# A fitted model's guesses for real and hypothetical materials (not calculations)

We ran ML-r2SCAN with hybrid band edges on the amorphous Tb2O3/1L-MoSe2 heterojunction (remark: a learned potential made the glass; this method failed a lab check; 4f levels left out) and found that its electron barrier is 2.83 eV.
When amorphous Lu0.6Ba0.4O1.3 on GaN is calculated with ML-r2SCAN with hybrid band edges (remark: a learned potential made the glass; this method failed a lab check), the electron barrier is 1.35 eV.
When the amorphous B0.7Dy0.3O1.5/InAlAs2 heterojunction is calculated with ML-r2SCAN with hybrid band edges (remark: a learned potential made the glass; this method failed a lab check; 4f levels left out), the electron barrier is 2.85 eV.
We ran ML-r2SCAN with hybrid band edges on the amorphous AlSmO3/SiGe heterojunction (remark: a learned potential made the glass; this method failed a lab check; 4f levels left out) and found that its electron barrier is 2.25 eV.
We ran ML-r2SCAN with hybrid band edges on the amorphous Si0.6Tb0.4O1.8/4H-SiC heterojunction (remark: a learned potential made the glass; this method failed a lab check; 4f levels left out) and found that its electron barrier is 1.86 eV.
We ran ML-r2SCAN with hybrid band edges on the amorphous Ho0.7B0.3O1.5/GaN heterojunction (remark: a learned potential made the glass; this method failed a lab check; 4f levels left out) and found that its electron barrier is 2.14 eV.
We ran ML-r2SCAN with hybrid band edges on the amorphous Y0.7P0.3O1.8/InGaAs2 heterojunction (remark: a learned potential made the glass; this method failed a lab check) and found that its electron barrier is 3.55 eV.
When amorphous Hf0.9Zr0.1O2 on monolayer MoS2 is calculated with ML-r2SCAN with hybrid band edges (remark: a learned potential made the glass; this method failed a lab check), the electron barrier is 2.28 eV.